1. InSe (R3m, #160), substitutional nitrogen impurity at the selenium site: ML-r2SCAN+rVV10 with HSE06 band edges (remark: further charges may be stable) (0/1-) defect level above the top of the valence band 0.26 eV